Properties predicted by machine learning for materials that may not exist (not calculations).

We ran ML-DFT-r2SCAN on Pt3Ni18MgCa2 (space group No. 123) and found that its states at Fermi level with spin-orbit coupling is 0.9 per eV per atom.

When Pt2NiY (space group No. 123) is calculated with ML-DFT-r2SCAN, the states at Fermi level with spin-orbit coupling is 0.55 per eV per atom.

When Y3N2Rh (space group No. 123) is calculated with ML-DFT-r2SCAN, the states at Fermi level with spin-orbit coupling is 0.18 per eV per atom.

We ran ML-DFT-r2SCAN on TeSnS2 (space group No. 166) and found that its states at Fermi level with spin-orbit coupling is 0.30 per eV per atom.